Machine-learning estimates, not calculations

crystal	method	remark	work of separation [J/m²]
hexagonal Pt2B (10-10)/fcc Au (100) interface	ML-predicted r2SCAN+rVV10	-	2.59
Im-3m V(110) on F-43m InSb(110)	ML-predicted r2SCAN+rVV10	this method failed a lab check: work of separation	2.19
P2/c Lu2WO6(001) on I-43d Sc4C3(110)	ML-predicted r2SCAN+rVV10	-	2.68
orthorhombic ZrSi (010)/orthorhombic YCuS2 (100) interface	ML-predicted r2SCAN+rVV10	this method failed a lab check: work of separation	0.89
fcc Au (110)/monoclinic YNbO4 (010) interface	ML-predicted r2SCAN+rVV10	this method failed a lab check: work of separation	0.57
orthorhombic Mg2SiO4 (101)/orthorhombic CuSbS2 (001) interface	ML-predicted r2SCAN+rVV10	-	1.14
Fm-3m ZrO2(110) on C2/c CaAl4O7(110)	ML-predicted r2SCAN+rVV10	-	2.1
tetragonal NbAs (001)/D022 NbGa3 (001) interface	ML-predicted r2SCAN+rVV10	-	4.1